- amorphous SiAlYTiON (20.3 at.% Si, 11.9 at.% Al, 5.2 at.% Y, 2.4 at.% Ti, 38.5 at.% O and 21.7 at.% N): an ML model of a learned potential density 3.20 g/cm³
- amorphous S-Ge-As-Sb (23 at.% Ge, 18 at.% As and 5 at.% Sb, balance S): an ML model of a learned potential density 3.18 g/cm³